| Formula | Space group | Functional | max. longitudinal piezo voltage constant g [mV m/N] |
|---|---|---|---|
| B3Ba4DyO10 | Cm | ML-r2SCAN | 51 |
| BaFe3O12Sc3Ti | R3 | ML-r2SCAN+U and HSE06 | 38 |